Crystal  Space group  Case  Method  Result
Hf4InC2Bi  P-6m2  -  ML-r2SCAN meta-GGA  F_vib(1000 K) -361 meV per atom
Lu2Sn2O7  Fd-3m  neutral O vacancy, O-rich  ML-r2SCAN meta-GGA  formation energy before relaxation 5.13 eV